Approximate values from a learned model for possibly hypothetical materials.

We ran ML-r2SCAN+U on Cu6Ge5O14(InO3)F [P1] and found that its B0 is 69 GPa. We ran ML-r2SCAN+rVV10 on Cr2TiO8 [C2/m, no. 12] and found that its B0 is 36.0 GPa.